Formula  Symmetry  Case  Theory  Remark  Result
CaAu6Zn6  Immm  -  ML-r2SCAN meta-GGA  -  Drude plasma energy ħΩ_p 5.61 eV
CuCd3InS5  C2221  neutral S vacancy, S-rich  ML-r2SCAN meta-GGA  -  E_form 2.50 eV
CaYSc2SbAu6  Pm  -  ML-r2SCAN meta-GGA  -  Drude plasma energy ħΩ_p 3.22 eV
CaCrO4  Cmcm  (001) surface  ML-r2SCAN+U  -  E_vac − E_VBM 7.22 eV
CaMn2W3O12  P2/c  -  ML-r2SCAN+U  -  ΔHf -2.42 eV atom⁻¹
MgS0.3125Te0.6875/GaSb on a (110) InP substrate  -  -  ML-HSE06 + spin-orbit coupling  this method failed a lab check  VBO (MgS0.3125Te0.6875 relative to GaSb) -1.66 eV
SrCrO4 (strontium chromate)  Cmcm  -  ML-r2SCANh  without LO-TO splitting  highest optical phonon frequency at Γ 997 1/cm
RaSr2Lu4O9  C2/m  -  ML-r2SCAN meta-GGA  -  ΔHf -3.49 eV atom⁻¹